Surrogate-model predictions

formula	symmetry	case	theory	remark	result
β-Si₃N₄	P6₃/m, No. 176	(N(Si) + B(Si)) complex	ML-HSE06	-	association energy (B(Si)⁻¹ + N(Si)⁰ → (B(Si)-N(Si))⁻¹, energy cost of separating the pair) 0.48 eV
rutile TiO₂	-	diffusion of interstitial F, 1- charge state	surrogate r2SCAN	-	migration barrier 0.65 eV
monoclinic HfO2	P21/c	Fe on Hf's site next to Zr on Hf's site	ML-predicted HSE06	shallow levels aren't counted	(+1/0) level relative to the valence band maximum 0.73 eV
β-SiC	-	(Pd(C) + In(Si)) complex	surrogate HSE06	-	association energy (In(Si)⁻¹ + Pd(C)⁺² → (In(Si)-Pd(C))⁺¹, energy cost of separating the pair) 1.7 eV
ordered Hf₀.₅Zr₀.₅O₂	Pc, No. 7	(W(Zr) + Sb(Zr)) complex, an ordered alloy	ML-HSE06	shallow levels aren't counted	(+2/+1) level relative to the valence band maximum 3.42 eV
zincblende ZnS	-	(Hᵢ + Y(Zn)) complex	ML-predicted HSE06	-	association energy (n-type limit, EF = Ec, energy cost of separating the pair) 0.81 eV
WC-type TaN	-	migration of the In(N)–V(N) pair	surrogate r2SCAN	-	migration barrier 5.17 eV
alpha-Ge	-	(Re(Ge) + C(Ge)) complex	ML-HSE06	shallow levels aren't counted	(+1/0) level's depth below the conduction band minimum 0.16 eV
monoclinic Ga₂O₃	-	(Nb(Ga) + N(O)) complex	surrogate HSE06	-	association energy (N(O)⁻¹ + Nb(Ga)⁺¹ → (N(O)-Nb(Ga))⁰, energy cost of separating the pair) 0.65 eV
2H-WSe2	P63/mmc	Sr on W's site next to interstitial H	estimated HSE06	-	association energy (Sr(W)⁻³ + Hᵢ⁺¹ → (Sr(W)-Hᵢ)⁻², energy cost of separating the pair) 1.56 eV
zincblende GaP	-	migration of the Hf(Ga)–V(Ga) pair, 2- charge state	ML-predicted r2SCAN	-	migration barrier 2.11 eV
quartz-type GeO₂	-	(N(O) + Mg(Ge)) complex	ML-predicted HSE06	shallow levels aren't counted	(0/−1) level relative to the valence band maximum 3.37 eV
rhombohedral LaAlO₃	-	diffusion of interstitial S, 2- charge state	ML-r2SCAN	-	migration barrier 1.46 eV
bixbyite In₂O₃	-	(Crᵢ + Mn(In)) complex	ML-HSE06	-	association energy (Mn(In)⁰ + Crᵢ⁺² → (Mn(In)-Crᵢ)⁺², energy cost of separating the pair) 0.65 eV
wurtzite AlN	P6₃mc, No. 186	(Crᵢ + Hf(Al)) complex	ML-estimated HSE06	-	association energy (Hf(Al)⁺¹ + Crᵢ⁺¹ → (Hf(Al)-Crᵢ)⁺², energy cost of separating the pair) -0.22 eV
α-Al2O3	R-3c	I on O's site next to interstitial Cu	estimated HSE06	shallow levels aren't counted	(+3/+2) level relative to the valence band maximum 2.3 eV
C-type Y₂O₃	-	(Te(O) + Al(Y)) complex	ML-HSE06	-	association energy (neutral pair from neutral constituents, energy cost of separating the pair) 1.46 eV
A-type La₂O₃	-	(Crᵢ + Hf(La)) complex	estimated HSE06	-	association energy (neutral pair from neutral constituents, energy cost of separating the pair) 0.92 eV
zincblende Si₀.₅Ge₀.₅	-	(Hᵢ + Bi(Ge)) complex, an ordered alloy	estimated HSE06	-	association energy (neutral pair from neutral constituents, energy cost of separating the pair) 1.62 eV
2H-MoS₂	P6₃/mmc, No. 194	(V(Mo) + Sr(Mo)) complex	estimated HSE06	-	association energy (Sr(Mo)⁰ + V(Mo)⁰ → (Sr(Mo)-V(Mo))⁰, energy cost of separating the pair) 2.71 eV
monoclinic ZrO₂	P2₁/c, No. 14	(Hᵢ + Fe(Zr)) complex	ML-estimated HSE06	-	association energy (Fe(Zr)⁺¹ + Hᵢ⁺¹ → (Fe(Zr)-Hᵢ)⁺², energy cost of separating the pair) -0.04 eV
zincblende GaAs	-	(Ti(Ga) + C(As)) complex	ML-HSE06	-	association energy (C(As)⁻¹ + Ti(Ga)⁰ → (C(As)-Ti(Ga))⁻¹, energy cost of separating the pair) 0.07 eV
Cu2O	Pn-3m	Te on O's site next to interstitial H	surrogate HSE06	-	association energy (n-type limit, EF = Ec, energy cost of separating the pair) 0.19 eV
Si2N2O	Cmc21	Cl on N's site next to Sr on Si's site	estimated HSE06	-	association energy (neutral pair from neutral constituents, energy cost of separating the pair) 6.63 eV